{"formula": "HfSi4O10", "sg": "I-4", "xc": "ML-HSE06 hybrid DFT", "estimated direct band gap [eV]": 7.41}
{"formula": "Hf3Rh", "sg": "Immm", "xc": "ML-r2SCAN meta-GGA", "D_calc [g/cc]": 13.5}
{"formula": "Y6WO12", "sg": "R3", "xc": "ML-r²SCAN + spin-orbit coupling", "band gap E_g including spin-orbit coupling (r2SCAN) [eV]": 3.49}
{"formula": "Ca3Cd3Ru4O14", "sg": "I4/mmm", "case": "at 300 K", "xc": "ML-r2SCAN meta-GGA", "frequency ω at which the normalized cumulative κ_L reaches 50% [cm^-1]": 57.3}
{"formula": "TaGaMo8S14", "sg": "R-3", "xc": "ML-r2SCAN meta-GGA", "ρ × λ (best axis) [×10⁻¹⁶ Ω m²]": 45.4}
{"formula": "MnZr8Ti7O32", "sg": "C2", "xc": "ML-PBE0", "magnetization [T]": 0.055}
{"formula": "Mg2Ir12Ge7", "sg": "P-6", "xc": "ML-r2SCAN meta-GGA", "cohesive energy including spin-orbit coupling [eV/atom]": 5.34}
{"formula": "Zr6MoPd", "sg": "I4/mmm", "xc": "ML-r2SCAN meta-GGA", "imaginary part of the interband dielectric function at 3 eV": 16.3}